Values estimated by a neural network for real and hypothetical materials (not first-principles results)

HfGe₄O₁₀ (Pnnm, orthorhombic), oxygen self-interstitial, in the growth limit that most favours this defect by ML-r2SCAN+rVV10 with HSE06 band edges (remark: further charges may be stable) => defect formation energy E^f for a mid-gap Fermi level 3.98 eV
amorphous Ge31Sb11Se52Te6 by ML-r2SCAN with HSE06's shift (remark: a learned potential made the glass; this method failed a lab check) => predicted Tauc band gap 1.17 eV
Si₉C₁₃N₁₄H₆₄ glass (at.%, 2.054 g/cc) by ML-r2SCAN+rVV10 (remark: a learned potential made the glass) => modulus of elasticity 97 GPa
Ca₃PoO₆ (I4₁/a, tetragonal) by ML-DFT-r2SCAN => static dielectric constant 14.7
junction between In₀.₅Ga₀.₅As and In₀.₃₁₂₅Ga₀.₆₈₇₅As on a (001) GaAs substrate by ML-HSE06 + SOC (remark: this method failed a lab check) => valence band offset of the first layer with respect to the second layer 0.05 eV
Cu₂CdSiOS₃ (P-1, triclinic) by ML-DFT-r2SCAN => static dielectric constant 9.9
NPd6In (P4/mmm) by ML-DFT-PBEsol => heat of formation -0.20 eV atom⁻¹
CaS(100) (Fm-3m)/CaSO₄(100) (Cmcm) heterointerface by ML-r2SCAN+rVV10 with HSE06 band edges => valence band offset of the film with respect to the substrate 3.28 eV
La₂Cr₃O₈ (C2/m, monoclinic) by ML-DFT-r2SCAN (remark: without LO-TO splitting) => maximum zone-center phonon frequency (no LO-TO splitting) 651 1/cm
V₂TiSi₄SbS (Amm2, orthorhombic) by ML-DFT-r2SCAN => predicted band gap 0.00 eV
La2SnO5 (Pnma) by an ML model of an optimally tuned hybrid with spin-orbit coupling => predicted band gap 5.15 eV
Ca₃Sc₂O₆ (I4/mmm, tetragonal), scandium-site zirconium by ML-DD-RSH-CAM (remark: further charges may be stable) => transition level ε(+/0) measured from the VBM 4.88 eV